Sr$_{3}$HfZn$_{3}$Pd$_{3}$ (R3m) | ML-r²SCAN | C44 15.5 GPa
Sr$_{6}$Rh$_{2}$Sn (Immm) | ML-r²SCAN | smallest intraband plasma frequency 1.40 eV
Ce$_{2}$YAuSe$_{4}$S$_{4}$ (Pmn2$_{1}$) | ML-r2SCAN+rVV10 and r2SCAN | absolute value of the hydrostatic piezoelectric charge coefficient 1.58 pC/N
rhombohedral Bi1 Fe1 Lu2 O6 (R3) | ML-r2SCAN+U | m*$_{DOS}$ (electrons) 22.4 m_0
CoMnS$_{2}$ (R-3m) | ML-r²SCAN | lightness (L*) 70.7
Ca$_{3}$Pd$_{2}$ (P4/mmm) | ML-r²SCAN | C11 72 GPa
67.4ZnO-23.9HfO$_{2}$-8.7Ga$_{2}$O$_{3}$ glass (mol%) | ML-r2SCAN with HSE06's shift (remark: a learned potential made the glass; this method failed a lab check) | real part of the refractive index at 633 nm 1.994
C$_{14}$H$_{13}$Cl$_{5}$O$_{5}$ (P-1), oxygen vacancy (V$_{\mathrm{O}}$) | ML-DD-RSH-CAM (remark: further charges may be stable) | (0/+) thermodynamic transition level below the conduction band edge 4.80 eV